Estimates only: a machine-learned model predicted what each named method would give, and no value below is a calculation or measurement. Some random noise has been added.

Within the ML-predicted r2SCAN approximation, the interfacial segregation energy (energy at the preferred interface site, taking the semiconductor interior as zero) for one H atom in an interstitial position at the interface of Si(111) with an overlayer of Zr5Ge3 (remark: an idealized interface) takes the value -1.4 eV.
The ML-predicted r2SCAN data give the interface segregation energy (referenced to the dopant inside the semiconductor, negative if the best interface site attracts it) for one Sb atom in place of a host Si atom at the interface between Lu5Si3 and Si(001) (remark: an idealized interface) as -0.8 eV.
As for amorphous Ta0.6Si0.4O2.3 on Si(001) with the Mg-on-Si substitution at the interface (remark: an idealized interface; a learned potential made the glass), the bulk-to-interface transfer energy (dopant energy at the best interface site minus that in the semiconductor) with ML-predicted r2SCAN comes out at -1.6 eV.
For the segregation energy (minimum dopant energy over interface sites minus its energy within the semiconductor) for the Sn-on-Ge substitution at the interface of PtGe2 on Ge(111) (remark: an idealized interface), the ML-predicted r2SCAN value is -0.4 eV.
The segregation energy (final minus initial energy as the dopant leaves the semiconductor interior for the best interface site) for the Pt_i defect at the interface between GdSi2 and Si(001) (remark: an idealized interface), according to ML-predicted r2SCAN, is about -3.33 eV.
This section concerns Pt2Ga3 on Si(111) with the Zn-on-Si substitution at the interface (remark: an idealized interface), whose dopant segregation energy in ML-predicted r2SCAN is about -2.0 eV.
Modelling an interstitial Pt atom located at the Si(001)/Hf5Ge3 (Mn5Si3 type) boundary (remark: an idealized interface) with ML-predicted r2SCAN, one finds that the segregation energy (best interface site versus semiconductor bulk, negative values favour pile-up) is about -2.6 eV.
With exchange and correlation described by ML-predicted r2SCAN, the minimum segregation energy (interface minus semiconductor interior, at the most favourable site) for one Li atom in an interstitial position at the Ge(001) face beneath a layer of amorphous HfO2 (remark: an idealized interface; a learned potential made the glass) is about -2.55 eV.
The ML-predicted r2SCAN segregation energy (minimum dopant energy over interface sites minus its energy within the semiconductor) for the P-on-Si substitution at the amorphous Zr0.9Y0.1O1.95/Si(001) interface (remark: an idealized interface; a learned potential made the glass) is about -1.0 eV.
What does ML-predicted r2SCAN give for the interface segregation energy of one Al atom in an interstitial position sitting between the amorphous HfO2 film and the Ge(001) surface (remark: an idealized interface; a learned potential made the glass)? about -5.9 eV.
Here the segregation energy (final minus initial energy as the dopant leaves the semiconductor interior for the best interface site) for one Fe atom in an interstitial position at the interface of Ge(111) with an overlayer of Gd5Si3 (remark: an idealized interface) is given by ML-predicted r2SCAN as -3.0 eV.
What does ML-predicted r2SCAN give for the energy of segregation (dopant at the optimal interface site minus dopant in the semiconductor) of an interstitial N atom at the interface of Ge(001) with an overlayer of Eu (remark: an idealized interface)? about -3.9 eV.
The entry for the Nb interstitial sitting between the Ti3Rh5 film and the Si(110) surface (remark: an idealized interface) records the ML-predicted r2SCAN interface segregation energy (referenced to the dopant inside the semiconductor, negative if the best interface site attracts it) as -2.13 eV.
Property: segregation energy per dopant atom; system: one B atom in place of a host Si atom at the YPt2/Si(110) interface (remark: an idealized interface); ML-predicted r2SCAN value: -0.5 eV.
Going by ML-predicted r2SCAN, the bulk-to-interface transfer energy (dopant energy at the best interface site minus that in the semiconductor) for an interstitial Ru atom at an interface site in the Hf5Ge3/Si(110) stack (remark: an idealized interface) should be about -2.9 eV.
Estimated segregation energy (final minus initial energy as the dopant leaves the semiconductor interior for the best interface site) for C substituting for Si at the junction of Zr5Pb3 (relaxed from COD 1522609) and Si(001) (remark: an idealized interface) (ML-predicted r2SCAN): -0.6 eV.
For a system consisting of the HfSn (relaxed from COD 2310242)/Ge(001) heterointerface hosting the Ru interstitial (remark: an idealized interface), the ML-predicted r2SCAN energy of segregation (dopant at the optimal interface site minus dopant in the semiconductor) is -3.3 eV.
